| compound | symmetry | method | result |
|---|---|---|---|
| SrSeO4 | P2_13 | ML-r2SCAN meta-GGA | electronic permittivity by r2SCAN 2.64 |
| BiAlTeO6 | P312 | ML-HSE06 hybrid DFT | electronic permittivity 4.21 |
| LaMn(CO3)2 | C2/c | ML-HSE06 hybrid DFT | electronic permittivity 3.12 |
| SrAl5O7F3 | Cmc2_1 | ML-r2SCAN meta-GGA | electronic permittivity 2.52 |
| calcium beryllium sulfide CaBeS2 | C2 | ML-HSE06 hybrid DFT | electronic permittivity 4.60 |
| C13H16O4 | F-43m | ML-r2SCAN meta-GGA | electronic permittivity by r2SCAN 2.46 |
| scandium gallium chromium oxide Sc2GaCrO6 | Pmmn | ML-HSE06 hybrid DFT | electronic permittivity 4.30 |
| Cs3V5O14 | P1 | ML-r2SCAN meta-GGA | electronic permittivity 3.37 |